Surrogate-model predictions

When the Mn_i defect in the first coordination shell of one In atom in place of a host Zn atom in wurtzite ZnO is calculated with ML-HSE06 (remark: shallow levels aren't counted), the +4/+3 level, VBM-referenced is 0.09 eV.
When a complex of an indium atom occupying a hafnium site and niobium substituting for hafnium in monoclinic HfO2 in P21/c is calculated with ML-predicted HSE06 (remark: shallow levels aren't counted), the ε(+1/0) above the valence band maximum is 0.35 eV.
We ran ML-estimated HSE06 on Na on Al's site next to Y on Al's site in alpha-Al2O3 in R-3c (remark: shallow levels aren't counted) and found that its +1/0 charge-state transition energy above the VBM is 0.67 eV.
We ran estimated HSE06 on a nearest-neighbor pair of an extra, interstitial Be atom and a vacancy on the N site in wurtzite AlN in P63mc (remark: shallow levels aren't counted) and found that its thermodynamic charge transition level (+2/+1) from the valence band is 2.76 eV.
When Zr on In's site next to interstitial H in zinc-blende InP is calculated with surrogate HSE06 (remark: shallow levels aren't counted), the +2/0 level, VBM-referenced is 0.81 eV.
We ran estimated HSE06 on substitutional Si on the N site directly beside a single Zn atom replacing Si in β-Si3N4 (remark: shallow levels aren't counted) and found that its position of the -1/-3 level above the VBM is 4.47 eV.
When Nb on Si's site next to interstitial Li in α-quartz SiO2 is calculated with ML-estimated HSE06 (remark: shallow levels aren't counted), the -1/-2 ionization level above the VBM is 7.54 eV.
When a missing O atom beside Sb in place of one Sc atom in bixbyite Sc2O3 is calculated with estimated HSE06 (remark: shallow levels aren't counted), the position of the +2/+1 level above the VBM is 3.48 eV.
We ran estimated HSE06 on C substituting for N in the first coordination shell of substitutional Si on the B site in h-BN in P63/mmc (remark: shallow levels aren't counted) and found that its ε(+1/0) − E_V is 0.7 eV.
When substitutional gallium on the indium sublattice beside an arsenic atom occupying an oxygen site in bixbyite In2O3 is calculated with ML-estimated HSE06 (remark: shallow levels aren't counted), the transition level above valence band (0/-1) is 2.17 eV.
When the nearest-neighbour pair of the Mo-on-Ga substitution and one S atom in place of a host O atom in β-Ga2O3 is calculated with ML-estimated HSE06 (remark: shallow levels aren't counted), the transition level above valence band (+3/+2) is 1.38 eV.
When a missing O atom paired with an extra, interstitial K atom in monoclinic ZrO2 is calculated with surrogate HSE06 (remark: shallow levels aren't counted), the +1/0 thermodynamic level (from VBM) is 4.61 eV.
When Cl at an As site next to Si replacing an As atom in cubic BAs in F-43m is calculated with surrogate HSE06 (remark: shallow levels aren't counted), the ε(0/-1) above the valence band maximum is 1.6 eV.
When a complex of P substituting for O and the Sb-on-Sn substitution at nearest-neighbour separation in cassiterite (SnO2) is calculated with ML-predicted HSE06 (remark: shallow levels aren't counted), the transition level for +1/0 relative to the VBM is 1.74 eV.
When O substituting for Si as a nearest neighbour of one O atom in an interstitial position in diamond cubic Si in Fd-3m is calculated with surrogate HSE06 (remark: shallow levels aren't counted), the transition level for +1/0 relative to the VBM is 0.39 eV.
When the Cl_C-Ti_Si complex in 4H-SiC in P63mc is calculated with estimated HSE06 (remark: shallow levels aren't counted), the 0/-1 charge-state transition energy above the VBM is 2.73 eV.
When the 1NN complex of one Sr atom in place of a host Ga atom with one Ga atom in place of a host As atom in cubic GaAs is calculated with surrogate HSE06 (remark: shallow levels aren't counted), the location of ε(-1/-2) above the valence band edge is 1.07 eV.
We ran estimated HSE06 on a complex of substitutional Ag on the C sublattice and a C vacancy in C in Fd-3m (remark: shallow levels aren't counted) and found that its +1/0 level relative to the VBM is 0.96 eV.
When a single F atom replacing O adjacent to Ge on the Zr sublattice in Hf0.5Zr0.5O2 in hafnia's polar orthorhombic form, with Hf and Zr in alternate (001) planes is calculated with ML-HSE06 (remark: shallow levels aren't counted), the (+1/-1) level measured from the valence band maximum is 3.96 eV.
We ran ML-predicted hybrid DFT (HSE06) on an arsenic dopant on a titanium site next to vanadium at an interstitial site in rutile titanium(IV) oxide (remark: shallow levels aren't counted) and found that its charge-state transition level (4+/3+) referenced to the VBM is 2.02 eV.
We ran ML-HSE06 on lithium substituting for zinc next to tin at a zinc site in zinc-blende ZnSe (remark: shallow levels aren't counted) and found that its +1/-1 ionization level above the VBM is 1.95 eV.
We ran ML-HSE06 on F on the O sublattice adjacent to the P-on-Mg substitution in rock-salt MgO (remark: shallow levels aren't counted) and found that its thermodynamic charge transition level (0/-1) from the valence band is 5.9 eV.
We ran ML-HSE06 on a complex of S substituting for N and an extra, interstitial Cl atom in wurtzite GaN (remark: shallow levels aren't counted) and found that its ε(+2/+1) referenced to the valence band edge is 1.82 eV.
When substitutional N on the O site directly beside one Zr atom in place of a host Al atom in rhombohedral LaAlO3 is calculated with estimated HSE06 (remark: shallow levels aren't counted), the transition level above valence band (+2/+1) is 1.2 eV.